Rough figures, taken from calculations and perturbed at random

crystal	case	theory	remark	association energy for C_O(+4) + v_O(+2) → C_O–v_O(+6) [eV]
monoclinic HfO2	missing O atom beside a C atom occupying an O site	approximate HSE06	C_O–v_O(+6) may not be converged	-0.34